Calculated results with some random noise added

| Compound | Space group | System | Method | Remark | Result |
|---|---|---|---|---|---|
| 2H-WS2 | P63/mmc | O-on-S substitution and the S monovacancy on neighbouring sites | approximate HSE06 | - | binding energy of the 0 complex -0.03 eV |
| monoclinic HfO2 | - | In occupying one Hf site adjacent to substitutional Mg on the Hf site | approximate HSE06 | the host may rearrange around In_Hf–Mg_Hf(+2); the host may rearrange around In_Hf(+1); the host may rearrange around Mg_Hf(+1) | complex binding energy for total charge +2 0.64 eV |
| rutile SnO2 | - | Sb replacing a Sn atom paired with a H atom at an interstitial site | approximate HSE06 | - | stabilization energy of the pair in Sb_Sn(+1) + H_i(+1) → Sb_Sn–H_i(+2) -0.35 eV |
| argutite (GeO2) | - | Al_Ge-Ga_Ge complex | approximate HSE06 | - | binding energy, neutral complex from neutral partners 0.64 eV |